Surrogate-model predictions

ML-predicted HSE06 predicts that the Mg_Si-C_i complex in α-quartz SiO2 (remark: shallow levels aren't counted) has a transition level above valence band (+2/+1) of 0.99 eV.
ML-HSE06 gives an interstitial vanadium atom next to substitutional As on the O site in monoclinic hafnium oxide (remark: shallow levels aren't counted) a transition level above valence band (+8/+6) of 1.17 eV.
ML-predicted HSE06 predicts that a complex of Re in place of one Al atom and Sn on the Al site in wurtzite AlN in P63mc has a charge-neutral pair binding energy of 0.92 eV.
ML-HSE06 gives S in place of one O atom next to a missing O atom in α-Al2O3 in R-3c a binding energy (positive if they attract) (between neutral defects) of 0.42 eV.
ML-predicted HSE06 gives a vanadium-on-Si substitution neighboring a vanadium-on-Si substitution in 4H-silicon carbide a pairing energy (neutral defects, energy cost of separating the pair) of 0.48 eV.
ML-HSE06 predicts that an interstitial N atom as a nearest neighbour of the Mn interstitial in wurtzite GaN in P63mc (remark: shallow levels aren't counted) has a +2/+1 thermodynamic level (from VBM) of 1.41 eV.
estimated HSE06 gives a substitutional selenium atom complexed with interstitial vanadium in Si a binding energy (positive if they attract) (between neutral defects) of 1.23 eV.
ML-estimated HSE06 predicts that Ru migration by the interstitial mechanism in ZrO2 in P21/c (monoclinic, charge +2) has a migration barrier of 3.48 eV.
ML-HSE06 predicts that the Be_La-Na_i complex in hexagonal La2O3 has an energy released by the reaction Be_La(-2) + Na_i(0) → Be_La–Na_i(-2) of 1.18 eV.